Estimates, from a fitted model

Columns: ML-estimated linear thermal expansion coefficient [10⁻⁶/K]; ML-estimated Debye temperature Θ_D [K]; ML-estimated maximum zone-centre phonon frequency [cm^-1]; ML-estimated formation enthalpy per atom [eV/at.]
Zr2TeC | 9.4 406 523 -1.1
HfTa4GeO14 | 3.1 420 981 -3.0
VZr0.5Si0.5F6.5 | 11.9 366 813 -3.4
Ca2.95Cd0.05Si3Cr2O12 | 7.7 728 952 -3.1
Zr2NW | 6.1 328 582 -0.9
HfB0.75N0.25 | 6.2 484 734 -1.2
Bi(YO2)3 | 11.2 390 646 -3.2
CsPt2F9 | 24.6 174 636 -1.8
Zn0.39Cu1.61 | 16.9 333 240 -0.07
Cr0.66LaMg0.34O3 (space group Pnma, #62) | 9.6 487 728 -3.2
Al1.6Co0.4O3 | 6.9 895 799 -3.1
Ta2TeI (space group P63/mmc, #194) | 12.8 146 233 -0.34
SrLiGaF6 | 16.9 369 574 -3.5
SrLa | 16.8 150 102 -0.02
Pt0.6Ir0.4 | 7.4 312 199 0.06
Sc2Ag2SeO3 | 13.7 315 567 -2.3
GaSi2HO6 | 6.9 562 2075 -2.6
Mn2Sb0.96Bi0.04 | 30.2 223 228 -0.10
Ti3Ge0.8Si0.2C2 | 8.8 729 677 -0.9
EuScNbCuO6 | 6.6 421 762 -3.0
Mn0.85Zn0.15O | 11.6 492 467 -2.0
Ti0.51Ce0.49O2 | 7.9 482 688 -3.5
VCl5C6S | 25.2 196 1532 -0.25
Ni2SnP | 12.5 335 371 -0.43